At the ML-r²SCAN level, a-In₂O₃-Al₂O₃-ZrO₂ (32.3 mol% In₂O₃ and 29 mol% Al₂O₃, balance ZrO₂) (remark: a learned potential made the glass) shows a static relative permittivity ε_r of 15. At the ML-r²SCAN level, a-Ta₂O₅-TiO₂-HfO₂-Y₂O₃ (23.8 mol% TiO₂, 17.5 mol% HfO₂ and 7.9 mol% Y₂O₃, balance Ta₂O₅) (remark: a learned potential made the glass) shows a static relative permittivity ε_r of 20. At the ML-r²SCAN level, a-Ag₁₃As₁₇Sb₃₁Se₃₉ (remark: a learned potential made the glass) shows a static relative permittivity ε_r of 28. At the ML-r²SCAN level, a-Si₀.₉₅Zr₀.₀₅OxNy (N/(N+O) = 0.13) (remark: a learned potential made the glass) shows a static relative permittivity ε_r of 4.7. At the ML-r²SCAN level, amorphous Sn51Al24In21Ga4 oxide (remark: a learned potential made the glass) shows a static relative permittivity ε_r of 14. At the ML-r²SCAN level, amorphous Hf37Al35Sc20La8 oxide (remark: a learned potential made the glass) shows a static relative permittivity ε_r of 16. According to ML-r²SCAN, a-TiO₂-SiO₂-In₂O₃ (36.4 mol% SiO₂ and 7 mol% In₂O₃, balance TiO₂) (remark: a learned potential made the glass) has a static relative permittivity ε_r of 14. According to ML-r²SCAN, a-SnO₂-SiO₂-Al₂O₃-Ga₂O₃ (39 mol% SiO₂, 12.8 mol% Al₂O₃ and 9.1 mol% Ga₂O₃, balance SnO₂) (remark: a learned potential made the glass) has a static relative permittivity ε_r of 9. According to ML-r²SCAN, a-Zr₀.₇₉Bi₀.₂₁O₁.₈₉₅ (remark: a learned potential made the glass) has a static relative permittivity ε_r of 25. At the ML-r²SCAN level, a-Ga₂O₃-Lu₂O₃-HfO₂-SiO₂ (31.1 mol% Lu₂O₃, 16.8 mol% HfO₂ and 15.1 mol% SiO₂, balance Ga₂O₃) (remark: a learned potential made the glass) shows a static relative permittivity ε_r of 13. According to ML-r²SCAN, a-Ga₀.₆Zn₀.₃₂In₀.₀₈O₁.₃₄ (remark: a learned potential made the glass) has a static relative permittivity ε_r of 12. According to ML-r²SCAN, a-Si₀.₄₇Al₀.₃₇Ca₀.₁₆OxNy (N/(N+O) = 0.36) (remark: a learned potential made the glass) has a static relative permittivity ε_r of 9.